Machine-learning estimates, not calculations

* monoclinic ZrO2 in P21/c, first-neighbour pair formed by substitutional Nb on the Zr site and one Zn atom in place of a host Zr atom: estimated HSE06 (remark: shallow levels aren't counted) E(-2/-3) − E_VBM 4.82 eV
* β-Ga2O3, Li_Ga-Mo_Ga complex: ML-predicted HSE06 charge-conserving binding energy for Li_Ga(-1) + Mo_Ga(+2) → Li_Ga–Mo_Ga(+1) 2.23 eV
* SiC, Lu_Si bound to a nearest-neighbour Si vacancy [+1], 3C: estimated HSE06 activation energy for migration 6.87 eV
* theta-Al2O3, Sc substituting for Al next to a vacancy on the Al site: estimated HSE06 binding energy of the -1 complex 0.08 eV
* WSe2 in P63/mmc, Hf migration by the interstitial mechanism, bulk 2H, charge +4: ML-HSE06 rate-limiting migration barrier 1.58 eV
* bixbyite In2O3, single Si atom replacing In adjacent to Sr occupying one In site: ML-estimated HSE06 energy released by the reaction Si_In(+1) + Sr_In(-1) → Si_In–Sr_In(0) 0.79 eV
* HfSiO4 in I41/amd, Mo_Si substitution next to titanium on the hafnium site: surrogate HSE06 binding energy of the complex formed via Mo_Si(-2) + Ti_Hf(-2) → Mo_Si–Ti_Hf(-4) -0.42 eV
* La2O3 in P-3m1, Br hopping via vacancies, hexagonal, on O's site, paired with a vacancy of O, charge +3: estimated r2SCAN energy barrier for diffusion (excluding formation) 1.74 eV
* alpha-quartz SiO2 in P3221, nearest-neighbor pair of a F_i interstitial and the Si vacancy: estimated HSE06 binding energy associated with v_Si(-2) + F_i(-1) → v_Si–F_i(-3) 0.16 eV
* 2H-MoS2, substitutional Ag on the Mo site in the first coordination shell of one Al atom in place of a host Mo atom: estimated HSE06 fixed-charge binding energy for Ag_Mo(0) + Al_Mo(-1) → Ag_Mo–Al_Mo(-1) 0.66 eV
* diamond, extra, interstitial N atom next to an O atom at an interstitial site: ML-predicted HSE06 binding energy for N_i(0) + O_i(0) → N_i–O_i(0) 2.36 eV
* monoclinic HfO2, complex of C on the O site and a Na interstitial: ML-predicted HSE06 (remark: shallow levels aren't counted) +5/+2 charge-state transition energy above the VBM 2.62 eV